Estimated by a model fitted to DFT

rock-salt MgO, C on O's site next to Ni on Mg's site / surrogate HSE06 (remark: shallow levels aren't counted) / E(+1/0) − E_VBM 2.62 eV
α-Al2O3, B on the Al site paired with a Ge atom occupying an Al site / ML-HSE06 (remark: shallow levels aren't counted) / transition level above valence band (+2/+1) 0.41 eV
monoclinic ZrO2, Zr vacancy beside a Ga_Zr substitution / ML-estimated HSE06 (remark: shallow levels aren't counted) / location of ε(+1/0) above the valence band edge 0.7 eV
HfZrO4 [Pc], Mn occupying one Zr site paired with the Li_Hf substitutional defect at nearest-neighbour distance, an ordered alloy / ML-estimated HSE06 (remark: shallow levels aren't counted) / transition level above valence band (0/-1) 1.38 eV
hafnon, HfSiO4, Fe_Hf-La_Hf complex / estimated HSE06 (remark: shallow levels aren't counted) / transition level above valence band (0/-1) 1.03 eV
silicon, single Pd atom replacing Si and a single In atom replacing Si on neighbouring sites / ML-HSE06 (remark: shallow levels aren't counted) / ε(+1/0) referenced to the valence band edge 0.45 eV
4H-SiC, aluminum on the carbon site next to boron on the carbon site / surrogate HSE06 (remark: shallow levels aren't counted) / transition level above valence band (0/-1) 1.47 eV
orthorhombic Si2N2O, Fe_i interstitial beside Ba at a Si site / estimated HSE06 (remark: shallow levels aren't counted) / location of ε(+1/0) above the valence band edge 1.47 eV